compound, symmetry, method, bare plasma frequency ω_pl [eV]
Cu3RhGa, P-3m1, ML-DFT (r2SCAN), 5.9